Output of a DFT surrogate for materials that may not exist (not simulated directly):

With an ML model of a dielectric-dependent hybrid with spin–orbit coupling, we obtain for the β-Ga0.75Al1.25O3/β-Al1.25In0.5Ga0.25O3 heterojunction, coherently strained to (010)-oriented β-Al0.25In0.25Ga1.5O3 (remark: this method failed a lab check) a valence-band edge of β-Al1.25Ga0.75O3 above that of β-Al1.25In0.5Ga0.25O3 of 0.10 eV.
Calculations on SrZr0.25Sn0.75O3/Sr0.5Ca0.5SnO3 on SrTiO3(001) with an ML model of a dielectric-dependent hybrid with spin–orbit coupling (remark: this method failed a lab check) yield a valence-band edge of SrZr0.25Sn0.75O3 above that of Sr0.5Ca0.5SnO3 of 0.08 eV.
With an ML model of a dielectric-dependent hybrid with spin–orbit coupling, we obtain for the Ca0.5Pb0.5Zr0.5Ge0.5O3/NaSbO3 heterojunction, coherently strained to (001)-oriented BaTiO3 (remark: this method failed a lab check) a valence-band edge of Ca0.5Pb0.5Zr0.5Ge0.5O3 above that of NaSbO3 of 1.57 eV.
With an ML model of a dielectric-dependent hybrid with spin–orbit coupling, we obtain for the LaIn0.5Sc0.5O3/Pb0.5Ba0.5ZrO3 heterojunction, coherently strained to (001)-oriented PbSnO3 (remark: this method failed a lab check) a valence-band edge of LaSc0.5In0.5O3 above that of Ba0.5Pb0.5ZrO3 of -0.58 eV.
Calculations on the AgNbO3/Na0.5K0.5NbO3 heterojunction, coherently strained to (001)-oriented BaZr0.5Ti0.5O3 with an ML model of a dielectric-dependent hybrid with spin–orbit coupling (remark: this method failed a lab check) yield a valence-band edge of AgNbO3 above that of K0.5Na0.5NbO3 of 0.44 eV.
Calculations on the β-Ga1.25Al0.75O3/β-Al0.25In0.25Ga1.5O3 heterojunction, coherently strained to (−201)-oriented β-In0.25Ga1.75O3 with an ML model of a dielectric-dependent hybrid with spin–orbit coupling (remark: this method failed a lab check) yield a valence-band edge of β-Al0.75Ga1.25O3 above that of β-Al0.25In0.25Ga1.5O3 of -0.14 eV.
Calculations on the Na0.5K0.5SbO3/LaSc0.5Ga0.5O3 heterojunction, coherently strained to (001)-oriented LaGaO3 with an ML model of a dielectric-dependent hybrid with spin–orbit coupling (remark: this method failed a lab check) yield a valence-band edge of K0.5Na0.5SbO3 above that of LaGa0.5Sc0.5O3 of -0.73 eV.
With an ML model of a dielectric-dependent hybrid with spin–orbit coupling, we obtain for PbZr0.5Ti0.5O3/BiAl0.75Sc0.25O3 on BiAl0.75Sc0.25O3(001) (remark: this method failed a lab check) a valence-band edge of PbZr0.5Ti0.5O3 above that of BiAl0.75Sc0.25O3 of 0.28 eV.